Estimated by a model fitted to DFT

Calculations on vanadium hopping between interstitial positions in rhombohedral yttrium oxyfluoride in No. 166 (+2 charge state) with ML-predicted r²SCAN yield a migration barrier of 2.11 eV.
With surrogate r2SCAN, we obtain for interstitially diffusing P carrying total charge 0 in WS2 in P63/mmc (bulk 2H) an energy barrier for diffusion (excluding formation) of 0.93 eV.
With surrogate HSE06, we obtain for C on the Ga sublattice paired with B at a site normally held by Ga at nearest-neighbour distance in In0.5Ga0.5As, with In and Ga in alternate (001) planes (the real alloy is mostly random) a binding energy, neutral complex from neutral partners of -0.1 eV.
With ML-r2SCAN, we obtain for Ta atom at an interstitial site in charge state +1 in ZrO2 (monoclinic) a migration energy of 2.72 eV.
Calculations on Ga on Al's site next to P on N's site in wurtzite AlN with ML-estimated HSE06 yield a binding energy (positive if they attract) (Fermi level at mid-gap) of 0.18 eV.
With ML-predicted HSE06, we obtain for the nearest-neighbour pair of As substituting for C and Sb substituting for C in cubic diamond (C) (remark: shallow levels aren't counted) a position of the +2/+1 level above the VBM of 3.24 eV.
Calculations on P in interstitial configuration in charge state +3 in SiC in F-43m (3C) with ML-predicted r2SCAN yield a diffusion barrier of 2.38 eV.
Calculations on a nearest-neighbor pair of W substituting for Hf and a C_Hf substitution in monoclinic HfO2 with estimated HSE06 (remark: shallow levels aren't counted) yield a ε(0/-1) − E_V of 4 eV.
Calculations on the 1NN complex of P at a site normally held by Zr with Y on the Hf sublattice in HfZrO4 in Pc (an ordered alloy) with ML-HSE06 (remark: shallow levels aren't counted) yield a E(+1/0) − E_VBM of 0.75 eV.
With estimated r2SCAN, we obtain for interstitial carbon diffusion in GeO2 in P42/mnm (rutile, charge 0) an energy barrier for diffusion (excluding formation) of 1.79 eV.
Calculations on Mo on the Ga sublattice paired with an extra H atom between lattice sites at nearest-neighbour distance in wurtzite GaN with estimated HSE06 (remark: shallow levels aren't counted) yield a ε(+2/+1) − E_V of 1.71 eV.
Calculations on In on Si's site next to Mg on Si's site in β-Si3N4 in P63/m with ML-HSE06 yield a charge-neutral pair binding energy of 0.72 eV.